Machine-learning estimates, not calculations

tetragonal rutile SnO2, P-on-O substitution next to a Zn-on-Sn substitution / surrogate DFT-HSE06 / association energy (P_O^+5 + Zn_Sn^-1 -> (P_O-Zn_Sn)^+4, positive if bound) 4.78 eV
monoclinic ZrO2 (P21/c, #14), P-on-Zr substitution next to an Y-on-Zr substitution / ML-predicted DFT-HSE06 / association energy (P_Zr^+1 + Y_Zr^-1 -> (P_Zr-Y_Zr)^0, positive if bound) 0.57 eV
4H-SiC, Se-on-C substitution next to interstitial C / ML-predicted DFT-HSE06 / association energy (Se_C^+2 + C_i^+1 -> (Se_C-C_i)^+3, positive if bound) -1.4 eV
hexagonal GaN, Si-on-Ga substitution next to a Ga vacancy / ML-estimated DFT-HSE06 / association energy (Si_Ga^+1 + V_Ga^-3 -> (Si_Ga-V_Ga)^-2, positive if bound) 1.57 eV
beta-Si3N4 (P63/m, #176), Sn-on-Si substitution next to Cr in an interstitial position / surrogate DFT-HSE06 / association energy (Sn_Si^0 + Cr_i^+3 -> (Sn_Si-Cr_i)^+3, positive if bound) 0.12 eV
monoclinic ordered Hf0.5Zr0.5O2 (Pc, #7), Ti-on-Hf substitution next to Be in an interstitial position, atomically ordered alloy / ML-predicted DFT-HSE06 / association energy (Ti_Hf^0 + Be_i^+2 -> (Ti_Hf-Be_i)^+2, positive if bound) 0.48 eV
zinc-blende GaAs (F-43m), Si on As's site next to interstitial Co / ML-predicted DFT-HSE06 / association energy (neutral pair from neutral constituents, positive if bound) 1.83 eV
α-quartz SiO2, O vacancy next to N in an interstitial position / estimated DFT-HSE06 / association energy (n-type limit, EF = Ec, positive if bound) 0.72 eV
monoclinic Ga2O3, Fe-on-Ga substitution next to a Si-on-Ga substitution / estimated DFT-HSE06 / association energy (neutral pair from neutral constituents, positive if bound) 0.86 eV
wurtzite AlN, Ca-on-Al substitution next to a Sc-on-Al substitution / ML-estimated DFT-HSE06 / association energy (Ca_Al^0 + Sc_Al^0 -> (Ca_Al-Sc_Al)^0, positive if bound) 0.01 eV
diamond cubic Si, Mn in an interstitial position next to O in an interstitial position / ML-estimated DFT-HSE06 / association energy (Mn_i^+2 + O_i^0 -> (Mn_i-O_i)^+2, positive if bound) 0.62 eV
h-BN, F-on-N substitution next to a La-on-B substitution / ML-predicted DFT-HSE06 / association energy (n-type limit, EF = Ec, positive if bound) 3.25 eV
orthorhombic HfO2 (Pca21, #29), C-on-O substitution next to a Ca-on-Hf substitution / surrogate DFT-HSE06 / association energy (C_O^-2 + Ca_Hf^-2 -> (C_O-Ca_Hf)^-4, positive if bound) -1.12 eV
zircon-type ZrSiO4, Hf-on-Zr substitution next to a Sn-on-Zr substitution / ML-DFT-HSE06 / association energy (neutral pair from neutral constituents, positive if bound) -0.02 eV
bixbyite In2O3 (Ia-3, #206), Ga-on-O substitution next to a Sn-on-In substitution / ML-estimated DFT-HSE06 / association energy (Ga_O^0 + Sn_In^+1 -> (Ga_O-Sn_In)^+1, positive if bound) 0.45 eV
corundum (Al2O3), Ta-on-Al substitution next to H in an interstitial position / ML-DFT-HSE06 / association energy (n-type limit, EF = Ec, positive if bound) 0.39 eV
diamond-cubic Ge (Fd-3m, #227), substitutional S atom next to a substitutional Y atom / estimated DFT-HSE06 / association energy (S_Ge^+1 + Y_Ge^-1 -> (S_Ge-Y_Ge)^0, positive if bound) 1.31 eV
fluorite CaF2, Ga-on-Ca substitution next to a F vacancy / ML-DFT-HSE06 / association energy (Ga_Ca^-2 + V_F^-1 -> (Ga_Ca-V_F)^-3, positive if bound) 1.23 eV
romarchite (SnO), N-on-O substitution next to a Si-on-Sn substitution / ML-estimated DFT-HSE06 / association energy (N_O^-1 + Si_Sn^0 + h⁺ -> (N_O-Si_Sn)^0, positive if bound) 0.29 eV
antiferrodistortive SrTiO3, Mo-on-Sr substitution next to C in an interstitial position / ML-DFT-HSE06 / association energy (Mo_Sr^+1 + C_i^-1 -> (Mo_Sr-C_i)^0, positive if bound) 1.75 eV
zinc-blende InP (F-43m, #216), As-on-In substitution next to a Zn-on-In substitution / surrogate DFT-HSE06 / association energy (As_In^0 + Zn_In^-1 -> (As_In-Zn_In)^-1, positive if bound) 0.06 eV
ceria (CeO2) (Fm-3m), As on O's site next to F on O's site / ML-estimated DFT-HSE06 / association energy (EF = Ev + Eg/2, positive if bound) 0.18 eV
rock-salt MgO, Re-on-Mg substitution next to H in an interstitial position / ML-estimated DFT-HSE06 / association energy (Re_Mg^+3 + H_i^+1 -> (Re_Mg-H_i)^+4, positive if bound) -1.32 eV
cubic C (Fd-3m, #227), substitutional Ge atom next to a substitutional Sb atom / ML-DFT-HSE06 / association energy (p-type limit, EF = Ev, positive if bound) -2.75 eV